Rough figures, taken from calculations and perturbed at random.

Result for vacancy-mediated F diffusion on the O sublattice in α-quartz SiO2 (q=+1) (remark: r2SCAN's barrier changed by +0.31 eV from the smaller supercell to the larger, so it may not be converged in the cell's size; The r2SCAN search in 72 sites also met a path whose top is at only about 4.1 eV; At the highest saddle the closed shell isn't the lowest electronic state), approximate r²SCAN level, top of the highest hop in which the guest moves: about 4.39 eV.
Evaluating the binding energy (positive if they attract) (v_Ge(0) + v_O(0) → v_Ge–v_O(0)) for a vacancy of Ge next to a vacancy of O in α-quartz GeO2 (P3121) (remark: the host may rearrange around v_Ge–v_O(0); v_Ge–v_O(0) may not be converged; v_Ge–v_O can rearrange into a lower defect; v_Ge can rearrange into a lower defect) with approximate PBE0 gives about 4.20 eV.
For reference, the approximate r²SCAN+rVV10 with HSE06 band edges electron barrier from the lower sheet into the upper for the SrFI/PtS2 vdW heterojunction is 2.51 eV.
Note on Br_i migration in polar orthorhombic HfO2 (q=-1) (remark: In r2SCAN a form with the displaced host atom further from the guest, or the host further rearranged, lies up to 0.3 eV below the lowest compact form): migration barrier (along [0 0 1]) with approximate r²SCAN is 1.4 eV.
The short answer is that the approximate HSE transition level above valence band (+2/+1) for a C interstitial paired with the O interstitial in 4H-SiC (P63mc) is 0.8 eV.
Entry for an As antisite on the Ga site paired with a Mg dopant on a Ga site in zinc blende GaAs (F-43m): approximate HSE transition level above valence band (+1/0) = about 0.93 eV.
Method: approximate HSE; property: binding energy (positive if they attract) (between neutral defects); structure: an Al dopant on a Sc site paired with an Al dopant on a Sc site in cubic Sc2O3; value: -0.24 eV.
The binding energy (positive if they attract) (between neutral defects) that approximate HSE assigns to an Al dopant on a B site paired with a B antisite on the N site in hexagonal BN is 0.9 eV.
As for the S-on-As or S-on-P substitutional defect at the interface of In0.5Al0.5As on (001) InP (sheet concentration of 1.43×10¹⁴ atoms/cm²), the segregation energy (from the interior of In0.5Al0.5As) with approximate HSE comes out at about -0.11 eV.
The binding energy (positive if they attract) (between neutral defects) obtained with approximate HSE for a vacancy of W next to interstitial H in 2H-WSe2 (P63/mmc) is about 1.40 eV.
The energy relative to the main interface site (in place of P, in the fourth atomic layer of InP) obtained with approximate r²SCAN for the Bi-on-As or Bi-on-P substitutional defect at the interface of In0.5Ga0.5As on (001) InP (sheet concentration of 1.43×10¹⁴ atoms/cm²) is about 0.03 eV.
Density functional theory with approximate r²SCAN+rVV10 with HSE06 band edges puts the electron barrier for W(110) in contact with LiF(001) (rock salt structure) at 5.92 eV.
According to approximate r²SCAN+rVV10 with HSE06 band edges, the conduction offset (film less substrate) for BaGeO3(001) (P212121) on a LaCuO2(11-20) (R-3m) substrate equals about -0.6 eV.
For the transition level above valence band (+2/+1) for a Mg dopant on a Zn site paired with the F interstitial in InGaZnO4 (P2/m, compositionally ordered alloy) (remark: Mg_Zn–F_i(+1) can rearrange into a lower defect; Mg_Zn–F_i can rearrange into a lower defect; the host may rearrange around Mg_Zn–F_i(+1)), the approximate HSE value is 0.44 eV.
Note that the approximate HSE binding energy (positive if they attract) (between neutral defects) for a Ca dopant on a Ga site paired with a missing Ga atom in hexagonal GaN (remark: the host may rearrange around Ca_Ga–v_Ga(0); Ca_Ga–v_Ga can rearrange into a lower defect) is about 2.44 eV.
The approximate r²SCAN data give the free energy of segregation to grain boundaries for Na in Ta at 500 K as about -1.1 eV.
The short answer is that the approximate r²SCAN+rVV10 with HSE06 band edges electron barrier from the lower sheet into the upper for the MoSTe/MoTe2 vdW heterojunction is 0.66 eV.
